A fitted model's guesses

formula	space group	system	theory	remark	result
Cs2O(0001) covered by GaS(0001), fit 2	-	-	ML-r²SCAN+rVV10	this method failed a lab check	separation work 0.30 J m⁻²
TaC(100) covered by CoPt(100)	-	-	ML-r²SCAN+rVV10	this method failed a lab check	separation work 3.26 J m⁻²
rhombohedral MoO12Y6	R-3	Co dopant on a Mo site (Co_{Mo})	ML-r²SCAN with HSE06 band edges	further charges may be stable	acceptor ionization energy (0/-1) 1.00 eV
crystalline TaZr on an a-Al2O3 substrate	-	-	ML-r2SCAN	a learned potential made the glass; this method failed a lab check	Φm,eff 3.72 eV
La2Pd4GeSn3	P-4m2	-	ML-r2SCAN	-	bulk elastic modulus 103 GPa
monoclinic AgAlMo2O8	C2/c	at 300 K	ML-r2SCAN	-	isotope-pure lattice thermal conductivity (LTC) 1.26 W m⁻¹ K⁻¹
monoclinic Bi2CuMnO6	C2	-	ML-r²SCAN+U and HSE06	-	high-frequency dielectric constant ε∞ 6.89
a-Fe0.45As0.28Te0.15S0.12	-	-	ML-r²SCAN+rVV10	a learned potential made the glass	elastic modulus (E) 49.6 GPa
cubic CuSSn	P2_13	Sn–S antisite pair, charge: 0	ML-r²SCAN+rVV10	-	defect formation energy E_form of a closely spaced antisite pair 2.13 eV
HfGa3/CdZnTe2(001)	-	-	ML-r2SCAN	-	interfacial energy γ 0.77 J m⁻²
monoclinic Cr2O8RbTl	P2	-	ML-PBEsol	-	static relative permittivity 8.6
Fm-3m Pd(111) on Fm-3m TaN(100)	-	-	ML-r²SCAN+rVV10	this method failed a lab check	separation work 3.54 J m⁻²
KSr2LaF8	I4/mmm	(112) surface	ML-r2SCAN	-	ionization energy 8.10 eV
Ti2Ga/O-terminated diamond(111)	-	-	ML-r²SCAN with HSE06 band edges	this method failed a lab check	electron injection barrier 3.06 eV
V3Sb(110)/CuBSe2(110)	-	-	ML-r²SCAN+rVV10 with HSE06 band edges	this method failed a lab check	electron injection barrier 1.39 eV
Ag2HgSiS4	Pmn21	Co on Ag's site	ML-r²SCAN with HSE06 band edges	further charges may be stable	(+1/0) donor level above the valence band 1.18 eV
amorphous aluminum silicon oxynitride (Si/(Al+Si) = 0.41, N/(N+O) = 0.27)	-	-	an ML model of a learned potential	-	dens. 2.80 g/cm^3
Fd-3m Gd2Sn2O7(110) on F-43m InAs(110)	-	-	ML-r²SCAN+rVV10 with HSE06 band edges	4f levels left out	valence-band offset (Gd2Sn2O7 minus InAs) -2.43 eV
cubic Al12Zr	Fm-3m	-	ML-r2SCAN	-	estimated band gap 0.00 eV
P63/mmc Na3Sb(10-10) on Cmcm BaPd(111)	-	-	ML-r²SCAN+rVV10	this method failed a lab check	separation work 0.75 J m⁻²
ZrRu(110)/CaMg2Sb2(10-11)	-	-	ML-r²SCAN+rVV10 with HSE06 band edges	this method failed a lab check	electron injection barrier 0.32 eV
a-Al0.79Ta0.21O1.71	-	-	an ML model of a learned potential	-	dens. 4.36 g/cm^3
RuSc on amorphous Al2O3	-	-	ML-r2SCAN	a learned potential made the glass	ideal work of separation with unrelaxed surfaces 3.42 J m⁻²
monoclinic GeTe3Zr	C2/m	(32-1) facet	ML-RPBE	-	RPBE ΔE_ads(*H) 0.63 eV